Values estimated by a neural network (not first-principles results):

We ran ML-r²SCAN+rVV10 on RbCs2SbF6 (R3) and found that its electron effective mass is 1.81 m₀.